Surrogate-model predictions

monoclinic hafnium oxide in P2₁/c, no. 14, Be–Sr complex (BeHf–SrHf)
functional: ML-estimated hybrid DFT (HSE06)
remark: shallow levels aren't counted
ε(-2/-1) − Ev: 1.36 eV